Estimates for ideal, clean interfaces

CaAgAs(10-10) (P-62m)/SrSe(100) (Fm-3m) junction | ML-r²SCAN+rVV10 | work of separation: 0.78 J/m²
Nb5Se4(110) (I4/m)/PdTe(10-10) (P63/mmc) junction | ML-r²SCAN+rVV10 | work of separation: 0.77 J/m²
Fm-3m PmPo(100) on P63/mmc NiSb(10-11) | ML-r²SCAN+rVV10 | work of separation: 1.74 J/m²
VN(100) (Fm-3m)/Nb3Au(100) (Pm-3n) junction | ML-r²SCAN+rVV10 | work of separation: 2.75 J/m²
P4/nmm ZrSiS(001) on I-4 ZnIn2Se4(001) | ML-r²SCAN+rVV10 (remark: this method failed a lab check: work of separation) | work of separation: 0.37 J/m²
Im-3m W(110) on R-3c Fe2O3(01-12) | ML-r²SCAN+rVV10 (remark: this method failed a lab check: work of separation) | work of separation: 2.59 J/m²
Cu2GeTe3(010) (Imm2)/FeB(110) (Pnma) junction | ML-r²SCAN+rVV10 | work of separation: 1.29 J/m²
V2AlC(0001) (P63/mmc)/SrCl2(111) (Fm-3m) junction | ML-r²SCAN+rVV10 (remark: this method failed a lab check: work of separation) | work of separation: 0.88 J/m²
Ag(100) (Fm-3m)/Ta2B(101) (I4/mcm) junction | ML-r²SCAN+rVV10 | work of separation: 2.95 J/m²
Li(110) (Im-3m)/TiSi2(001) (Cmcm) junction | ML-r²SCAN+rVV10 | work of separation: 1.91 J/m²
Pm-3m TiTc(111) on P63/mmc AlTi4N3(0001) | ML-r²SCAN+rVV10 | work of separation: 4.66 J/m²
Al(100) (Fm-3m)/Nd2O3(0001) (P-3m1) junction | ML-r²SCAN+rVV10 (remark: this method failed a lab check: work of separation) | work of separation: 1.01 J/m²
V(110) (Im-3m)/Ti5Te4(100) (I4/m) junction | ML-r²SCAN+rVV10 | work of separation: 1.6 J/m²
Bi2O2Se(103) (I4/mmm)/TmOI(001) (P4/nmm) junction | ML-r²SCAN+rVV10 | work of separation: 0.32 J/m²
Na2O(110) (Fm-3m)/CaZrO3(010) (Pnma) junction | ML-r²SCAN+rVV10 | work of separation: 1.71 J/m²
SrSn(010) (Cmcm)/Pt3Ge2(100) (Pnma) junction | ML-r²SCAN+rVV10 | work of separation: 1.99 J/m²
Be(10-10) (P63/mmc)/NdPdBi(110) (F-43m) junction | ML-r²SCAN+rVV10 (remark: this method failed a lab check: work of separation) | work of separation: 2.03 J/m²
interface between Pb(111) and HfO2(001) (tetragonal zirconia structure) | ML-r²SCAN+rVV10 (remark: this method failed a lab check: a work of adhesion's change between two substrates) | work of separation: 0.45 J/m²
ScB2(0001) (P6/mmm)/Ir(111) (Fm-3m) junction | ML-r²SCAN+rVV10 | work of separation: 5.42 J/m²
LaYO3(001) (Pnma)/CuAlO2(01-12) (R-3m) junction | ML-r²SCAN+rVV10 | work of separation: 1.68 J/m²
Pnma Co2Si(100) on P-6m2 MoP(10-10) | ML-r²SCAN+rVV10 | work of separation: 4.26 J/m²
LiNbO2(0001) (P63/mmc)/KAgO(101) (I4/mmm) junction | ML-r²SCAN+rVV10 | work of separation: 1.2 J/m²
Nb3Ge(100) (Pm-3n)/NdCd(100) (Pm-3m) junction | ML-r²SCAN+rVV10 | work of separation: 2.92 J/m²
Fm-3m Pt(111) on C2/m TaSb2(001) | ML-r²SCAN+rVV10 | work of separation: 4.46 J/m²
Cmcm ZrSi(001) on Cc Cu2SiS3(010) | ML-r²SCAN+rVV10 (remark: this method failed a lab check: work of separation) | work of separation: 1.88 J/m²
Pm-3m NiAl(110) on Fd-3m Lu2Ti2O7(110) | ML-r²SCAN+rVV10 (remark: this method failed a lab check: work of separation) | work of separation: 0.91 J/m²
TiAl(101) on Si2N2O(010) (sinoite structure) | ML-r²SCAN+rVV10 (remark: this method failed its lab check) | work of separation: 2.57 J/m²
KCl(100) (Fm-3m)/LiI(111) (Fm-3m) junction | ML-r²SCAN+rVV10 | work of separation: 0.38 J/m²
SnS(100) (Pnma)/SrMg2N2(10-11) (P-3m1) junction | ML-r²SCAN+rVV10 | work of separation: 0.53 J/m²
Pt(100) (Fm-3m)/KAlF4(001) (P4/mbm) junction | ML-r²SCAN+rVV10 (remark: this method failed a lab check: work of separation) | work of separation: 0.23 J/m²
P42/mnm ZnF2(100) on Im-3 CoSb3(110) | ML-r²SCAN+rVV10 | work of separation: 0.59 J/m²
TaN(100) (Fm-3m)/CoSn2(100) (I4/mcm) junction | ML-r²SCAN+rVV10 | work of separation: 1.47 J/m²